ML-DD-RSH-CAM gives the point defect Ag_Ga in Ga1 Sb1 (F-43m) (remark: further charges may be stable) a transition level above valence band (+1/0) of 0.0 eV. ML-HSE06 hybrid DFT predicts that the point defect Na_i in Na2 Te1 (Pbcn) (remark: further charges may be stable) has a transition level above valence band (+1/0) of 2.7 eV.